ML estimates for real and hypothetical materials:

According to ML-r²SCAN+U, monoclinic K₃Li₂Cu₃Ti₄S₁₂ [C2/m] has a high-frequency dielectric constant of 8.7. According to ML-r²SCANh, DyY2O4F [P4/mmm] has a static dielectric constant ε0 of 15.6. According to ML-r²SCAN, monoclinic CoGa₂In₆ [P2/m] has a plasma frequency of 4.73 eV. At the ML-r²SCAN+rVV10 level, amorphous Ge₄₄Sb₁₄Te₄₂ (at.%) (remark: a learned potential made the glass) shows an energy of formation ΔEf of 0.09 eV per atom. According to ML-r²SCAN, an AgSc/zirconia gate stack (remark: a learned potential made the glass; this method failed a lab check) has an effective work function (EWF) of 3.59 eV. At the ML-r²SCAN+rVV10 level, β-SiB₃(100) on top of NaCl-type mercury polonide (100) (remark: this method failed a lab check) shows a work of separation (WoS) of 2.18 J/m^2. At the ML-HSE level, Ge16H8F8I4S2 [P-1] shows an estimated band-gap energy of 2.37 eV. According to ML-r²SCAN, PtAg6 [R-3] has an enthalpy of formation of 0.01 eV per atom.